Estimates, from a fitted model

Columns: ML-estimated band gap [eV]; ML-estimated enthalpy of formation from the elements [eV/at.]; ML-estimated Young's modulus [GPa]; ML-estimated dielectric constant ε_∞; ML-estimated melting temperature [kelvin]
magnesium tin arsenide (MgSnAs2) 1.11 -0.37 60 9.4 1051
Ga2Na2S6Si 3.64 -1.11 38.1 4.19 1026
GeMn2O5 1.94 -2.00 162 4.67 1576
CaO10Si3Tl2 3.68 -2.47 126 3.29 1447
Bi2Cl2MoO11 3.45 -0.74 44.4 4.09 728
In3Te5Tl 1.08 -0.40 31.1 9.3 884
NdO8RbS2 7.19 -2.37 63 2.77 1152
LiTe3H4C3SeI3 1.47 0.01 17.0 5.6 513
In0.98Ga0.02N 0.93 -0.10 149 7.0 1636
aluminum gallium fluoride (Al0.03Ga0.97F2) 5.17 -2.66 39.1 2.46 668
I5NaSV 1.28 -0.60 15.0 5.9 533
silver rubidium telluride (Ag5RbTe3) 0.61 -0.34 29.9 9.6 1039
Cu2Zn0.9Cd0.1SnS4 1.50 -0.59 77 7.3 1265
indium gallium nitride (In0.29Ga0.71N) 2.35 -0.51 228 5.4 1924
BaIn2O14V4 2.46 -2.42 75 3.70 1379
La2Sc2CrO9 2.20 -3.35 147 4.54 1891